Machine-learning estimates, not calculations

ML-estimated r2SCAN run on CdTe (F-43m), beryllium migration by the interstitial mechanism, zinc-blende, charge 0 finished: migration barrier = 0.64 eV
ML-estimated HSE06 run on SiC (F-43m), migration of interstitial tin, 3C, charge 0 finished: migration energy = 2.27 eV
surrogate r2SCAN run on germanium, substitutional Mo on the Ge sublattice diffusing with a Ge vacancy in charge state -2 finished: energy barrier for diffusion (excluding formation) = 1.62 eV
surrogate r2SCAN run on zinc-blende InP, 0 state of C(P) diffusing via V(P) finished: hopping barrier for long-range diffusion = 2.22 eV
estimated r2SCAN run on polar orthorhombic HfO2, interstitially diffusing N with charge -3 finished: migration energy = 1.25 eV
ML-r2SCAN run on ZrO2, vacancy-assisted N on O sites (with V_O), q = +1, tetragonal finished: diffusion barrier = 1.12 eV
ML-r2SCAN run on α-quartz SiO2, interstitial Cr atoms in the +3 charge state finished: rate-limiting migration barrier = 0.55 eV
surrogate r2SCAN run on zinc-blende ZnTe, Be_i [+2] finished: kinetic barrier to long-range diffusion = 0.51 eV
ML-estimated HSE06 run on β-Si3N4, diffusing B interstitials in charge state +3 finished: rate-limiting migration barrier = 0.69 eV
estimated HSE06 run on garnet Y3Al5O12, Br interstitial with charge +3 finished: long-range migration barrier = 1.52 eV
surrogate HSE06 run on GaAs, -3 state of Lu_Ga + V_Ga complex, zinc-blende finished: migration barrier = 2.25 eV
ML-estimated r2SCAN run on WSe2, -1 state of diffusing H interstitials, bulk 2H finished: migration barrier = 0.95 eV
ML-r2SCAN run on rutile GeO2, N_int in charge state +2 finished: migration enthalpy = 1.21 eV
surrogate r2SCAN run on Y2O3, -5 state of substitutional Cu on the Y sublattice diffusing with a Y vacancy, bixbyite finished: kinetic barrier to long-range diffusion = 2.15 eV
ML-estimated HSE06 run on WS2 (P63/mmc), phosphorus migration by the interstitial mechanism, bulk 2H, charge -1 finished: migration barrier = 1.03 eV
surrogate HSE06 run on Ga2O3 (C2/m), interstitial Hf diffusion, β-phase, charge +2 finished: migration energy = 1.94 eV